compound & space group & system & functional & remark & result \\
\hline
face-centered cubic V & - & dilute-limit Ti incorporation & ML-DFT-r2SCAN & - & heat of solution from its element 0.44 eV \\
MgSbS2 & Pnma & Co substituting for Sb, growth conditions giving the lowest defect formation energy & ML-r²SCAN+rVV10 with HSE06 band edges & further charges may be stable & formation energy with Fermi level in mid gap 1.36 eV \\
ZnCoCrS4 & Cm & at 300 K & ML-DFT-r2SCAN & - & isotopically pure lattice thermal conductivity 14.2 W/(m K) \\
Zn2Fe3Ru2Pt15 & Cmmm & (100) surface & an ML model of the study of adsorption in HSE06 (starting from r²SCAN's structures) & - & adsorption energy of H by HSE06 -0.64 eV \\
Zr2TiGaN & P4/mmm & - & ML-DFT-r2SCAN & - & plasma frequency 2.08 eV \\
interface of AlP1−xSbx (x = 0.3125) with In0.1875Al0.5Ga0.3125As, (110) orientation, at the in-plane lattice constant of GaAs & - & - & ML-HSE06 with spin–orbit coupling & this method failed a lab check & hole barrier from the first layer into the second -0.02 eV \\
ZnAuF3 & Pmmm & Au vacancy & ML-r²SCAN with HSE06 band edges & further charges may be stable & transition level above valence band (+1/0) 0.09 eV \\
Cu5Tl & C2/m & - & ML-DFT-r2SCAN & - & bulk modulus 111 GPa \\
monolayer SnSe2 on NiTe2 & - & - & ML-r²SCAN+rVV10 & - & unrelaxed work of separation 0.32 J/m² \\
glassy Hf0.46Al0.27Ba0.27O1.026N0.379 & - & - & ML-DFT-r2SCAN & a learned potential made the glass & static dielectric constant 15.0 \\
TaIr3 deposited on GaSb(110) & - & - & ML-r²SCAN with HSE06 band edges & this method failed a lab check & electron barrier 0.35 eV \\
K2AcF5 & Pnma & - & ML-DFT-r2SCAN & - & electronic permittivity by r2SCAN 2.15 \\
In2Ti2O7 & C2/m & F on O's site & ML-DFT-HSE06 & further charges may be stable & transition level above valence band (+1/0) 4.00 eV \\
NiMn(PO4)2 & P2_1/m & - & ML-DFT-r2SCAN & - & mean linear thermal expansion at 300 K 8.9 ppm/K \\
cubic BAs(100) deposited on cubic Ge(100) & - & - & ML-r²SCAN+rVV10 & this method failed a lab check & work of separation 2.01 J/m² \\
NaAgBr2 & P4/nmm & - & ML-r²SCAN and r²SCAN+rVV10 & - & electronic permittivity 3.59 \\